Rough figures, taken from calculations and perturbed at random

approximate HSE06 predicts that one S atom in place of a host O atom immediately neighbouring substitutional S on the O site in monoclinic HfO2 (remark: a level of S_O–S_O may be missing) has a binding energy at E_F = mid-gap of 0.61 eV.
approximate HSE06 gives Ca on Zr's site next to Nb on Zr's site in monoclinic ZrO2 a binding energy with the Fermi level at the conduction band's bottom of -0.06 eV.
approximate HSE06 predicts that Bi on the Si site next to Ga in place of one Si atom in diamond cubic Si (space group Fd-3m) has a binding energy for all-neutral constituents of 2.09 eV.
approximate HSE06 predicts that Sb_int^+1 in CdTe (space group F-43m) (zinc-blende) (remark: The search reached its limit of time before it had tried every likely hop, so a lower path is likelier than usual) has a migration barrier (in all three dimensions) of 0.7 eV.